Predictions of a model fitted to DFT for known or invented materials (not simulated directly).

tetragonal Ce2TiO2 (I4/mmm); ML-r²SCAN; bulk-to-shear modulus ratio 1.75
Ca3Ga2As4 (Pnnm); ML-r2SCAN+rVV10 shifted to the HSE06 gap; energy at which direct absorption first reaches 10 per micrometre 2.28 eV
monoclinic CuAgSn2Te2S6O6 (C2/c), for T = 300 K; ML-r²SCAN; median vg of heat-carrying phonons 1.50 km s⁻¹
monoclinic Rb3BS3 (P2_1/c); ML-r²SCAN; modulus of elasticity 21.8 GPa
orthorhombic AuCaAgSn3 (Fmmm); ML-r²SCAN; electrical resistivity times electron MFP 19.2 ×10⁻¹⁶ Ω m²
orthorhombic Ag3AlP2 (Ibam); ML-r2SCAN+rVV10; estimated min. direct gap (incl. SOC) 0.52 eV
triclinic Li3AlMo2O6(PO4)2 (P-1); ML-r²SCAN; estimated min. direct gap 3.26 eV
CH5B9Cl5Cs (P4/nmm); ML-r2SCAN+rVV10; vibrational energy at 0 K 137 meV atom⁻¹